Estimates, from a fitted model

# ML-estimated volume modulus [GPa]; ML-estimated Debye θ [kelvins]; ML-estimated thermal conductivity [W/(m K)]; ML-estimated heat of formation [eV/atom]; ML-estimated highest zone-center phonon frequency [cm⁻¹]
BiTeH | 26.6 150 1.7 -0.01 1200
Ga1.6In0.4S3 | 42.3 280 1.5 -0.9 410
HfBr (No. 225) | 45.7 180 2.8 -1.1 190
V0.08Ti0.92B0.91 | 204 860 41 -0.9 770
BaCe0.89Y0.11O2.925 | 107 370 2.6 -3.5 580
N2FeGe (No. 221) | 185 570 22 -0.10 740
SnSb2Te3.98S0.02 | 32.0 170 0.69 -0.21 160
Fe2BaSi9 | 110 530 5.2 -0.27 470
InPtEr4 (No. 216) | 73 200 4.3 -0.75 180
SnInPd2Ni | 127 230 22 -0.49 230
Sb2TeI | 31.8 150 0.74 -0.16 170
V0.96Cr0.04 (Im-3m) | 165 400 31 -0.03 290
Ca0.42Ni4O4.92Si7.08 | 133 540 7.8 -1.3 660
WSb2 | 128 280 10 0.06 230
In0.5282La0.0108Nb3O4 | 196 450 6.6 -2.3 670
Mg3Si3Ga2O12 | 163 700 4.0 -3.0 1000